Neither calculated nor measured, every value below is a machine-learned model's estimate of what the named method would find. Some random noise has been added.

Note that the ML-HSE06 binding energy (positive if they attract) (between neutral defects) for an interstitial Ti atom complexed with Si at the Te position in cubic ZnTe is about 3.5 eV.
In ML-r2SCAN, the relaxed interfacial work of separation associated with the NiAl(110)-on-K-terminated cubic perovskite-structured KMgF3(001) interface carrying C at a dose of 5.3e14 cm^-2 (remark: not checked against measurements) is 0.4 J m⁻².
This section concerns a substitutional Ag dopant complexed with a substitutional Sn dopant in diamond cubic Si, whose pairing energy (neutral pair from neutral constituents, positive means attraction) in ML-HSE06 is -0.16 eV.
We consider a vacancy of S next to interstitial Cr in 2H-WS2 (P63/mmc), for which the ML-HSE06 binding energy for neutral pair from neutral constituents (energy cost of separating the pair) is 2.01 eV.
Note on Bi on the Si sublattice at the buried interface of Sr-covered SiGe(100) (remark: an idealized interface): solute segregation energy (energy with the dopant at its preferred interface site less that with it in the semiconductor) with ML-r2SCAN is -2.1 eV.
This section concerns the (Cd_Ge + O_Ge) complex in zincblende Si0.5Ge0.5 (ordered arrangement of the alloy atoms), whose binding energy Eb (energy cost of separating the pair) for neutral defects in ML-HSE06 is 1.8 eV.
According to ML-r2SCAN+rVV10, the relaxed work of adhesion for the In(101)/rock salt-structured ZrC(001) boundary decorated with 6.3 atoms/nm² of F (remark: this method has passed no lab check, and failed one on pairs that react) equals about 1.73 J m⁻².
What does ML-HSE06 give for the complex binding energy for neutral defects (energy released on pairing) of a Zr–B defect pair (Zr_Si–Bᵢ) in Si? 3.78 eV.
The association energy (neutral pair from neutral constituents, positive if bound) that ML-HSE06 assigns to the Li_i–Mn_i center in gallium arsenide GaAs is about 1.01 eV.
Note that the ML-HSE06 binding energy E_b (energy released on pairing) for neutral defects for the Ni_Si–Zr_Ge pair in zinc-blende SiGe (an ordered alloy) is 1.6 eV.
ML-HSE06 | the Mg_Si-B_Si associate in β-trisilicon tetranitride (P63/m) | binding energy Eb (positive = bound) for neutral pair from neutral constituents | about 0.9 eV
With exchange and correlation described by ML-HSE06, the binding energy (positive if they attract) (between neutral defects) for Zn-site Re next to Se-site Si in zinc-blende ZnSe (F-43m) is 3.0 eV.
We report the ML-HSE06 binding energy of the complex for neutral pair from neutral constituents (isolated defects minus complex) for a vacancy of O next to Ba on Y's site in cubic Y2O3 (Ia-3) as 5.1 eV.
